Approximate values from a learned model for real and hypothetical materials (not first-principles results):

| formula | symmetry | system | theory | remark | result |
|---|---|---|---|---|---|
| Ba3Cu13Si2Ni12 | P4/nmm | - | ML-DFT-r2SCAN | - | E_form -0.09 eV per atom |
| Ca2ScVO6 | P2_1/c | - | ML-r2SCAN+U | - | CBM effective mass 1.14 m₀ |
| Co6TiO8 | Fm-3m | (331)-oriented surface | ML-RPBE | - | ΔE_H (RPBE) -0.44 eV |
| Gd2Ni2O5 | P4/mmm | - | ML-r2SCAN+U | without LO-TO splitting | ω_max(Γ) 679 cm-1 |
| Mn | Fd-3m | dilute-limit Co incorporation | ML-DFT-r2SCAN | - | enthalpy of solution from the pure element -0.24 eV |
| Rb6Sn3BiTe11Se3 | R3 | - | ML-r2SCAN+rVV10 | - | effective mass of holes 4.3 m₀ |
| In3Ga8B4As15 | P2_1 | (011)-oriented surface | ML-r2SCAN+rVV10 | - | surface energy γ 0.84 J m-2 |
| erbium arsenide/beryllium telluride (001) interface | - | - | ML-r2SCAN with HSE06 band edges | this method failed a lab check; 4f levels left out | Schottky barrier Φ_n 1.68 eV |
| Ba3Sr3Nb2Se10 | P2_1 | - | ML-DFT-HSE06 | - | predicted VBM–CBM gap 1.06 eV |
| Sr4Pt2Ag | R-3m | - | ML-DFT-r2SCAN | - | predicted VBM–CBM gap 0.00 eV |
| Cs2Rb2V2O7 | C2/m | (601)-oriented surface | ML-DFT-r2SCAN | - | ionization potential (IP) 5.12 eV |
| Sc(0001) on YAlO3(001) (orthorhombic perovskite structure) | - | - | ML-r2SCAN+rVV10 | this method failed a lab check | work of separation (WoS) 2.36 J m-2 |
| interface between In3Sn and hafnium oxide | - | - | ML-DFT-r2SCAN | a learned potential made the glass | unrelaxed work of adhesion 0.46 J m-2 |
| palladium(001)/ditantalum silicide (112) | - | - | ML-r2SCAN+rVV10 | this method failed a lab check | work of separation (WoS) 5.00 J m-2 |
| Zr2TaAl | P4/mmm | - | ML-DFT-r2SCAN | - | E_form -0.20 eV per atom |
| Si–B–Y–O–N glass (18.6 at.% Si, 14.3 at.% B, 5.8 at.% Y, 49 at.% O and 12.3 at.% N) | - | - | ML-r2SCAN+rVV10 | a learned potential made the glass | tensile modulus 80 GPa |
| Mg2Au/Ga2AsSb(110) interface | - | - | ML-r2SCAN with HSE06 band edges | this method failed a lab check | Schottky barrier Φ_n 0.14 eV |
| CsNaCuAs | P2_1/m | - | ML-DFT-r2SCAN | - | r2SCAN-BTE orientationally averaged lattice thermal conductivity at 300 K in the isotopically pure limit 0.92 W/mK |
| HfGeNbN4 | C222_1 | (011)-oriented surface | ML-DFT-r2SCAN | - | electron work function 4.80 eV |
| Mg12Sn6Pd3Ru4 | I4_1/amd | - | ML-DFT-HSE06 | - | predicted VBM–CBM gap 0.00 eV |
| cubic aluminum arsenide (110)/cubic barium stannate (100) heterostructure | - | - | ML-r2SCAN+rVV10 with HSE06 band edges | - | hole barrier from the film into the substrate 2.43 eV |
| Ca2TeF2 | I4/mmm | - | ML-r2SCAN and r2SCAN+rVV10 | - | electronic part of the relative permittivity (ε_el) 4.51 |
| Zn0.375Cd0.625S0.6875Te0.3125/InAs0.4375P0.5625 on a (110) CdS0.4375Se0.5625 substrate | - | - | ML-HSE06 with spin–orbit coupling | this method failed a lab check | electron barrier from the first layer into the second layer -0.21 eV |
| Y3InN4 | Pm-3m | - | ML-DFT (LDA) | - | G-modulus 118 GPa |